A fitted model's guesses for real and hypothetical materials (not first-principles results).

Ag2RhAlO4 in P-3m1, Sr on Ag's site / ML-HSE06 hybrid DFT (remark: further charges may be stable) / ε(+1/0) − E_v 2.28 eV
Y2MgS4 in Cmc21, S on Y's site / ML-HSE06 hybrid DFT (remark: further charges may be stable) / ε(+1/0) − E_v 0.90 eV
monoclinic InN3O9 in Cc, #9, F_O / ML-HSE06 hybrid DFT (remark: further charges may be stable) / ε(+1/0) − E_v 1.85 eV
rhombohedral AlZnPSe in R3m, #160, Fe_Zn / ML-HSE06 hybrid DFT (remark: further charges may be stable) / ε(+1/0) − E_v 0.36 eV
monoclinic CuBSeS in Cc, #9, Mg_Cu / ML-r²SCAN with HSE06 band edges (remark: further charges may be stable) / ε(+1/0) − E_v 2.27 eV
Mg2ZnS3 in Cc, Al on Zn's site / ML-HSE06 hybrid DFT (remark: further charges may be stable) / ε(+1/0) − E_v 4.00 eV
RbLuO2 in R-3m, O vacancy / ML-HSE06 hybrid DFT (remark: further charges may be stable) / ε(+1/0) − E_v 4.17 eV
trigonal Ga2Ti2ZrO9 in P-31m, #162, O_i / ML-r²SCAN with HSE06 band edges (remark: further charges may be stable) / ε(+1/0) − E_v 1.29 eV
triclinic BaAsF7 in P-1, #2, S_F / ML-HSE06 hybrid DFT (remark: further charges may be stable) / ε(+1/0) − E_v 3.15 eV
rhombohedral PdZnF6 in R-3, #148, H_i / ML-r²SCAN with HSE06 band edges (remark: further charges may be stable) / ε(+1/0) − E_v 2.34 eV
Y2SiO5 in P21/c, Zr on Y's site / ML-HSE06 hybrid DFT (remark: further charges may be stable) / ε(+1/0) − E_v 5.29 eV
Sr2GaNbO6 in I4/m, Y on Sr's site / ML-DD-RSH-CAM (remark: further charges may be stable) / ε(+1/0) − E_v 4.94 eV
monoclinic La2S3 in C2/m, #12, Br_S / ML-r²SCAN with HSE06 band edges (remark: further charges may be stable) / ε(+1/0) − E_v 2.57 eV
Rb2BaPa2S7 in I4/mmm, Rb vacancy / ML-HSE06 hybrid DFT (remark: further charges may be stable) / ε(+1/0) − E_v 0.33 eV
monoclinic BiAsS3 in P21/m, #11, S_i / ML-r²SCAN with HSE06 band edges (remark: further charges may be stable) / ε(+1/0) − E_v 0.54 eV
orthorhombic K2N2SO5 in Pnma, #62, C_N / ML-HSE06 hybrid DFT (remark: further charges may be stable) / ε(+1/0) − E_v 1.08 eV
monoclinic VNa5O5 in C2/m, #12, In_V / ML-r²SCAN with HSE06 band edges (remark: further charges may be stable) / ε(+1/0) − E_v 0.74 eV
monoclinic V2Cd2O7 in P21/c, #14, Vac_O / ML-DD-RSH-CAM (remark: further charges may be stable) / ε(+1/0) − E_v 4.34 eV
SrCuScSe3 in P21/m, Pr on Sr's site / ML-HSE06 hybrid DFT (remark: further charges may be stable; 4f levels left out) / ε(+1/0) − E_v 1.27 eV
monoclinic Mg3CaO4 in Cm, #8, Cl_O / ML-r²SCAN with HSE06 band edges (remark: further charges may be stable) / ε(+1/0) − E_v 4.54 eV
orthorhombic CdCaO2 in Pna21, #33, V_O / ML-HSE06 hybrid DFT (remark: further charges may be stable) / ε(+1/0) − E_v 2.04 eV
orthorhombic Ga2GeSe4 in Pnma, #62, Sb_Ge / ML-HSE06 hybrid DFT (remark: further charges may be stable) / ε(+1/0) − E_v 1.20 eV
tetragonal Be2Na4K2O5 in P42/mnm, #136, Sn_Be / ML-r²SCAN with HSE06 band edges (remark: further charges may be stable) / ε(+1/0) − E_v 1.80 eV
hexagonal YF3 in P63/m, #176, Li_i / ML-HSE06 hybrid DFT (remark: further charges may be stable) / ε(+1/0) − E_v 8.66 eV